Neural-network predictions for known or invented materials:

Calculations on RbCu2H3Se2O10 [C2/m] with ML-HSE06 yield a predicted band gap of 4.11 eV.